Estimated by a model fitted to DFT

Q: What does estimated r²SCAN+rVV10 give for Fm-3m ScS(100) on a P2_1/m Pt6Si5(001) substrate?
A: The ideal work of separation is 2 J/m².

Task: estimate the estimated r²SCAN+rVV10 result for Pm-3n V3Sb(110) on a Fm-3m CaO(100) substrate (remark: this method failed a lab check: work of separation).
Answer: ideal work of separation 2 J/m²